Estimates, from a fitted model

ML-estimated rigidity modulus of Ho2CaAl2O7 at 300 K: 110 GPa